The following values are all machine-learning estimates of the named functional's results, rather than calculations or measurements. Some random noise has been added.

Our ML-predicted HSE06 estimate of the pairwise binding energy for the O monovacancy paired with the Ta-on-Ti substitution at nearest-neighbour distance in rutile TiO2 (remark: all defects neutral) is -0.74 eV.
System: the S_O substitutional defect and Br on the O sublattice in adjacent positions in the quartz-type GeO2 lattice; functional: ML-predicted HSE06; binding energy (energy released when two neutral defects form a neutral pair): 0.02 eV.
If ML-predicted HSE06 is used for an added C atom on top of the layer directly beside an extra Cu atom on the monolayer in monolayer WS2 (remark: all defects neutral), the resulting defect-pair binding energy is about -0.02 eV.
According to ML-predicted HSE06, the neutral-pair binding energy for an extra Zn atom between lattice sites in the first coordination shell of Nb at a site normally held by Si in Si2N2O (Cmc21) equals 1.3 eV.
Note on the nearest-neighbour configuration of a single Ta atom replacing Zn and Zr occupying one Zn site in ZnTe: pair binding energy (neutral charge states, negative if unbound) with ML-predicted HSE06 is 1.3 eV.
The ML-predicted HSE06 number for the pair binding energy (neutral charge states, negative if unbound) of the P_Si substitutional defect next to one N atom in place of a host C atom in SiC (P63mc) is 0.9 eV.
Turning to Be on the Si sublattice next to Ru at a site normally held by Zr in zircon, ZrSiO4, the ML-predicted HSE06 neutral binding energy (referenced to the two isolated neutral defects, positive if pairing is favoured) amounts to 2.1 eV.
The pair binding energy (neutral charge states, negative if unbound) for O at a site normally held by N with the Co_i defect as its nearest neighbour in wurtzite GaN, according to ML-predicted HSE06, is 1.1 eV.
For reference, the ML-predicted HSE06 neutral-pair binding energy (positive when the pair is more stable than its separate neutral parts) for a complex of the Ta_i defect and one Mn atom in place of a host B atom at nearest-neighbour separation in bulk hexagonal BN is 2.4 eV.
Checked the ML-predicted HSE06 defect binding energy (pair and separate parts all uncharged, positive means bound) for a complex of one As atom in place of a host O atom and the Ta interstitial at nearest-neighbour separation in orthorhombic Si2N2O and got 4.72 eV.
Q: What is the ML-predicted HSE06 neutral-pair binding energy (positive when the pair is more stable than its separate neutral parts) for monolayer WSe2 containing an extra Au atom on the monolayer and S on the Se sublattice as nearest neighbours? A: about 0.3 eV.
For reference, the ML-predicted HSE06 association energy (energy released on pairing, with all species neutral) for the Ru_i defect and one S atom in place of a host N atom on neighbouring sites in wurtzite AlN is 0.4 eV.
ML-predicted HSE06 predicts the defect-pair binding energy (all species neutral, positive for attraction) for the 1NN complex of substitutional As on the Se site with the N_i defect in ZnSe to be about 1.9 eV.
For reference, the ML-predicted HSE06 neutral complex binding energy for La2O3 (P-3m1) containing the Br-on-O substitution and interstitial Mo as nearest neighbours is 0.1 eV.
The value we adopt for the ML-predicted HSE06 pairing energy (isolated neutral defects minus neutral pair, positive if bound) of a pair of adjacent defects in ZnO (P63mc) comprising a single vanadium atom replacing Zn and a vacancy left by a missing O atom is 0.3 eV.
In ML-predicted HSE06, the neutral-state binding energy associated with Si at a site normally held by Zn adjacent to B substituting for Zn in wurtzite ZnO is about 0.50 eV.
For the nearest-neighbour configuration of substitutional Pd on the Si site and a single Pd interstitial in hafnon, HfSiO4, the binding energy (neutral pair relative to its separate neutral parts, positive if bound) at the ML-predicted HSE06 level of theory is 6.24 eV.
